Rough figures, taken from calculations and perturbed at random

approximate HSE06 run on baddeleyite-type HfO2, In-on-Hf substitution in the first coordination shell of an extra Cu atom between lattice sites finished: pair binding energy (In_Hf(-1) + Cu_i(+2) → In_Hf–Cu_i(+1)) = 0.72 eV